According to an ML model of a learned potential, amorphous As29Te71 has a mass density (ρ) of 5.58 g/cm^3.
At the ML-DFT-r2SCAN level, TaMnRuRh in R3 shows an electron-phonon resistivity at 300 K of 38.5 uOhm cm.
According to ML-r²SCAN+rVV10, P6/mmm ThNi2(10-11) on Fm-3m Ac(100) (remark: this method failed a lab check) has a work of separation per unit area of 1.92 J/m2.
At the ML-r²SCAN+rVV10 level, the hafnium germanate (001)/Cd2GeAs4 (101) interface, lattice match 2 (remark: this method failed a lab check) shows a work of separation per unit area of 0.50 J/m2.
According to ML-DFT-HSE06, amorphous Te66Mg24La10 oxide (remark: a learned potential made the glass) has an estimated gap with tail states of 3.72 eV.
According to ML-DFT-r2SCAN, rhombohedral ordered Ba2AlMo1.5W1.5O11 in No. 160 has an estimated energy gap of 0.19 eV.
According to ML-DFT-HSE06, orthorhombic Ca2HfO4 in No. 55 has an electronic part of the relative permittivity (ε_el) of 3.56.
At the ML-DFT-r2SCAN level, triclinic Mg2Cd4Si2GeAs12 in No. 2 (remark: without LO-TO splitting) shows a highest-frequency Γ mode without LO–TO splitting of 399 cm-1.